Estimates for ideal, clean interfaces

P63/mmc Ho(10-11) on Fm-3m Pt(110) by estimated r2SCAN+rVV10 => ideal work of separation (W_sep) 5.45 J/m²
Al2O3(0001) (corundum type)–Cd(0001) interface by estimated r2SCAN+rVV10 (remark: this method failed a lab check: a work of adhesion's change between two substrates) => separation work 0.63 J/m²
C2/m Hf2Te(001) on Fm-3m LaMg3(100) by estimated r2SCAN+rVV10 => ideal work of separation (W_sep) 1.31 J/m²
P-62m CaAgAs(10-10) on Fm-3m MgO(100) by estimated r2SCAN+rVV10 => ideal work of separation (W_sep) 0.64 J/m²
P63/mmc TaS2(0001) on I4/mcm Mo5Ge3(101) by estimated r2SCAN+rVV10 => ideal work of separation (W_sep) 1.81 J/m²
Cmcm SrSn(111) on Fm-3m NiSi2(110) by estimated r2SCAN+rVV10 => ideal work of separation (W_sep) 1.45 J/m²
Im-3m V(111) on R3m MoS2(0001) by estimated r2SCAN+rVV10 (remark: this method failed a lab check: work of separation) => ideal work of separation (W_sep) 2.17 J/m²
Pm-3m HfIr3(110) on Pm-3m Sr3SnO(100) by estimated r2SCAN+rVV10 => ideal work of separation (W_sep) 2.73 J/m²
Pm-3m LaCd(111) on Pm-3m ZrIr3(100) by estimated r2SCAN+rVV10 => ideal work of separation (W_sep) 3.9 J/m²
W5Si3-structured Mo5Si3(101)–Li(110) interface by estimated r2SCAN+rVV10 (remark: this method has passed no lab check, and failed one on pairs that react) => separation work 2.23 J/m²
Pm-3m LaSn3(100) on Fm-3m Yb(111) by estimated r2SCAN+rVV10 => ideal work of separation (W_sep) 2.04 J/m²
P-6m2 NbN(10-12) on Pm-3m SrMg(111) by estimated r2SCAN+rVV10 => ideal work of separation (W_sep) 2.71 J/m²